Machine-learning estimates, not calculations

[ML-estimated hybrid DFT (HSE06)] 3C-SiC (F-43m), S on C's site next to Te on C's site (remark: shallow levels aren't counted): (3+/4+) CTL above the VBM = 1.76 eV
[ML-hybrid DFT (HSE06)] alpha-alumina, copper-silicon pair (Cu_i–Si_Al): binding energy Eb for neutral pair from neutral constituents (> 0 is attractive) = 3.42 eV
[ML-predicted hybrid DFT (HSE06)] gallium nitride, sulfur-fluorine pair (S_N–F_N) (remark: shallow levels aren't counted): (+/3+) CTL above the VBM = 1.94 eV
[ML-estimated hybrid DFT (HSE06)] silicon, nickel-platinum pair (Ni_i–Pt_Si): binding energy Eb for neutral pair from neutral constituents (> 0 is attractive) = 0.53 eV